# ML estimates for possibly hypothetical materials (not first-principles results)

When I4/mmm In(110) on P4/nmm BaHI(001) is calculated with ML-r²SCAN+rVV10 with HSE06 band edges (remark: this method failed a lab check), the electron barrier is 1.42 eV.

We ran ML-DFT (r2SCAN) on a neutral Zn vacancy in Hf4Ti3ZnCu4 (I4/m) (Zn-rich) and found that its formation energy is 2.32 eV.

When a Ho15Al7Ag7P2Ir2(110) slab (#225) is calculated with ML-DFT (r2SCAN), the surface energy is 1.34 J/m².

We ran ML-DFT (r2SCAN) on a Mg9Nb7O24(0001) slab (#146) and found that its work function is 3.06 eV.

When Rh3Zn2Mn (#164) is calculated with ML-DFT (r2SCAN), the shear modulus is 88 GPa.

We ran ML-r²SCAN+rVV10 on ML titanium trisulfide in contact with 1T-TaS2 and found that its unrelaxed work of separation is 0.30 J/m².

When PtZr2Pd3 (P-3m1) is calculated with ML-DFT (r2SCAN), the predicted band gap is 0.00 eV.

When Pnma Ru2Si(001) on C2/c Nb2O5(100) is calculated with ML-r²SCAN+rVV10 with HSE06 band edges (remark: this method failed a lab check), the electron barrier is 0.38 eV.

When Hf4Bi2CN (P-3m1) is calculated with ML-DFT (r2SCAN), the bulk modulus is 138 GPa.

We ran ML-r²SCAN+rVV10 on glassy Zn0.85Y0.12Hf0.03O0.22N0.58 (remark: a learned potential made the glass) and found that its density is 5.69 g/cm³.

We ran ML-DFT (r2SCAN) on Ba2SrMgTa2O9 (#156) (300 K) and found that its isotopically pure lattice thermal conductivity is 3.8 W/(m K).

When a KBeGaSe3(10-14) slab (#166) is calculated with ML-r²SCAN+rVV10, the ionization potential is 5.12 eV.